Properties predicted by machine learning for materials that may not exist.

When orthorhombic AsMg5PSb4 (Pmm2, No. 25) is calculated with ML-hybrid DFT (HSE06), the estimated band gap is 0.64 eV.
We ran ML-r²SCAN+rVV10 on amorphous Si51Ta31P18 oxide (remark: a learned potential made the glass) and found that its formation energy is -2.84 eV/atom.
When amorphous Si74Mg10B9Zn7 oxide is calculated with ML-r²SCAN with HSE06's shift (remark: a learned potential made the glass; this method failed a lab check), the estimated Tauc gap is 6.08 eV.
When monoclinic B90Ta44Ti (C2/m, No. 12) is calculated with ML-DFT (r2SCAN), the plasma frequency is 5.19 eV.
We ran ML-DFT (r2SCAN) on the (110) surface plane of tetragonal CoCu4 (I4/m, No. 87) and found that its work function is 4.45 eV.
When a film of RuIn3(101) on lead fluoride (111) is calculated with ML-r²SCAN+rVV10 with HSE06 band edges, the valence offset (film less substrate) is 3.58 eV.
When amorphous Ga20.6Ti16.2O63.2 is calculated with ML-DFT (r2SCAN) (remark: a learned potential made the glass), the formation energy is -2.58 eV/atom.
We ran ML-hybrid DFT (HSE06) on monoclinic La3O6S6V2 (C2/m, No. 12) and found that its estimated band gap is 1.50 eV.
We ran ML-DFT (r2SCAN) on rhombohedral B3Ga9N8P4 (R-3m, No. 166) and found that its mean electron effective mass is 0.39 electron masses.
We ran ML-r²SCAN+D3 on amorphous gallium-germanium-selenium (51 at.% Ga, 21 at.% Ge and 28 at.% Se) (remark: a learned potential made the glass) and found that its estimated gap without tail states is 1.58 eV.
We ran ML-DFT (r2SCAN) on Rb4CuSi2O7 (P-1) (at 300 K) and found that its isotopically pure lattice thermal conductivity is 1.18 W/(m K).
We ran ML-RPBE on the (010) surface of Rh8Zn5As4 (Cmmm) and found that its adsorption energy of N by RPBE is 1.19 eV.
When amorphous Nb16.1Ta8.5Te4.7O70.8 is calculated with ML-r²SCAN+rVV10 (remark: a learned potential made the glass), the Young's modulus is 70 GPa.
When amorphous W17.8Ge8.2Zr1.4O72.6 is calculated with ML-r²SCAN+rVV10 (remark: a learned potential made the glass), the formation energy is -2.14 eV/atom.
We ran ML-hybrid DFT (HSE06) on orthorhombic CdCl2H2S (Cmc21, No. 36) and found that its estimated band gap is 4.58 eV.
When monoclinic As2Cr2Cu (C2, No. 5) is calculated with ML-r²SCAN+rVV10, the bulk modulus is 89 GPa.
We ran ML-r²SCAN+rVV10 with HSE06 band edges on YCu5(10-10) on a PtGeSe(010) substrate (remark: this method failed a lab check) and found that its electron barrier is 0.25 eV.
We ran ML-r²SCAN+rVV10 on LaCuTeSe (P21/c) and found that its shear modulus is 31.9 GPa.
We ran ML-HSE06+SOC on AlxGa1−xAs (x = 0.8125)/In0.4375Al0.5625As0.625P0.375, (001) orientation, at the in-plane lattice constant of InP (remark: this method failed a lab check) and found that its hole barrier from the first layer into the second is 0.10 eV.
When monoclinic O9Sb4Zn (P2/c, No. 13) is calculated with ML-hybrid DFT (HSE06), the estimated band gap is 3.50 eV.
When the (100) surface of Sn5Al5B6 (Amm2) is calculated with ML-DFT (r2SCAN), the adsorption energy of NH3 by r2SCAN is -0.84 eV.
When rhombohedral ordered K2Hg0.5Cd0.5Te (R-3m, No. 166) is calculated with ML-r²SCAN+rVV10, the hole mass is 1.92 m_e.
We ran ML-DFT (r2SCAN) on the (010) surface plane of monoclinic calcium carbide (C2/m, No. 12) and found that its ionization potential is 4.92 eV.
When N substituting for Te (NTe) in monoclinic bismuth telluride (C2/m, No. 12) (in the growth that favours it most) is calculated with ML-r²SCAN+rVV10 with HSE06 band edges (remark: further charges may be stable), the formation energy with Fermi level in mid gap is 3.22 eV.
We ran ML-DFT (r2SCAN) on hexagonal BaZn5 (P6/mmm, No. 191) and found that its resistivity at 300 K is 30.7 μΩ cm.
When tetragonal SeTa2 (P4/nmm, No. 129) is calculated with ML-r²SCAN+rVV10 (remark: without LO-TO splitting), the highest zone-center phonon frequency is 214 cm⁻¹.
We ran ML-DD-r²SCANH on orthorhombic La2O13Zr5 (Cmcm, No. 63) and found that its estimated band gap is 6.11 eV.
We ran ML-r²SCAN+rVV10 on I4/mmm In(001) on Fm-3m CaS(100), fit 2 (remark: this method failed a lab check) and found that its work of separation is 0.49 J/m².
We ran ML-DFT (r2SCAN) on amorphous alumina covered by Sb3Tl (remark: a learned potential made the glass; this method failed a lab check) and found that its effective work function is 4.21 eV.
When Li2CoF4 (P4122) is calculated with ML-r²SCAN+U (remark: without LO-TO splitting), the highest zone-center phonon frequency is 544 cm⁻¹.
We ran ML-DFT (r2SCAN) on Sc4Fe3Mo8Au3O3 (Cmcm) and found that its plasma frequency is 2.09 eV.
When a film of HfPt3 on c-BN(001) is calculated with ML-r²SCAN with HSE06 band edges (remark: this method failed a lab check), the electron barrier is 3.49 eV.